In place of calculations or measurements, all entries below give a machine-learned model's estimate of what the named method would yield. Some random noise has been added.

For one Sb atom in place of a host Se atom and a vacant W site in adjacent positions in the monolayer WSe2 lattice (remark: all defects neutral), we find the ML-predicted HSE06 pair binding energy to be 1.02 eV.
Based on ML-predicted HSE06, the binding energy (neutral pair relative to its separate neutral parts, positive if bound) for GaP (F-43m) in which the V_Ga defect has captured a single Ni interstitial is estimated at 4.6 eV.
For reference, the ML-predicted HSE06 pairing energy (isolated neutral defects minus neutral pair, positive if bound) for interstitial Au and one Hf atom in place of a host Zn atom in adjacent positions in the ZnS lattice is about 1.8 eV.
Here the neutral complex binding energy for the Hf_Mo substitutional defect directly beside Al occupying one Mo site in MoS2 (P63/mmc) is given by ML-predicted HSE06 as 0.66 eV.
When TiO2 (P42/mnm) containing the Mg_Ti substitutional defect and Ni at a site normally held by Ti as nearest neighbours (remark: all defects neutral) is treated with ML-predicted HSE06, the binding energy is 0.5 eV.
The ML-predicted HSE06 value of the pair binding strength (energy by which the neutral pair lies below its separate neutral constituents) for a defect pair in La2O3 (P-3m1) with the Cu_i defect next to C at a site normally held by O is 4.0 eV.
The neutral complex binding energy obtained with ML-predicted HSE06 for the Bi_S substitutional defect and a single vanadium adatom on neighbouring sites in monolayer MoS2 is 0.91 eV.
Evaluating the association energy (energy released on pairing, with all species neutral) for a defect pair in bulk 2H-WS2 with one Ta atom in an interstitial position next to Ge substituting for W with ML-predicted HSE06 gives 2.5 eV.
System: the first-neighbour pair formed by an extra Ti atom between lattice sites and the S interstitial in zinc-blende ZnTe (remark: all defects neutral); functional: ML-predicted HSE06; defect-pair binding energy: about 2.3 eV.
Note that the ML-predicted HSE06 defect-pair binding energy (all species neutral, positive for attraction) for a defect pair in bulk hexagonal BN with interstitial Ru next to interstitial Cr is 1.2 eV.
Modelling a single Mo interstitial and Al at an interstitial site side by side in GaP with ML-predicted HSE06, one finds that the binding energy (energy released when two neutral defects form a neutral pair) is 0.7 eV.
The ML-predicted HSE06 data give the pair binding energy for the first-neighbour pair formed by Se at a site normally held by O and Se at a site normally held by O in HfO2 (P21/c) (remark: all defects neutral) as 0.3 eV.
Entry for the 1NN complex of the Ta_Al substitutional defect with the Ru interstitial in θ-Al2O3 (remark: all defects neutral): ML-predicted HSE06 defect-pair binding energy = about 2.0 eV.
The binding energy (drop in energy from two distant neutral defects to one neutral pair) that ML-predicted HSE06 assigns to substitutional Sb on the Zn site and the Li interstitial on neighbouring sites in ZnS is 1.1 eV.
The entry for a complex of the Zr_i defect and As substituting for Al at nearest-neighbour separation in Al2O3 (R-3c) records the ML-predicted HSE06 pair binding energy (energy of the isolated neutral defects minus that of the neutral pair) as about 4.4 eV.
In ML-predicted HSE06, the binding energy (cost of moving the two defects far apart, all species neutral) associated with cubic BN containing a single B vacancy and substitutional La on the B site as nearest neighbours is about 2.4 eV.
